Approximate values from a learned model for possibly hypothetical materials

Zn2CdTeSe2 [No. 36], Zn vacancy diffusion, ion charge: 2, path: the easiest by ML-r2SCAN+rVV10 on a learned potential's paths => migration barrier 1.06 eV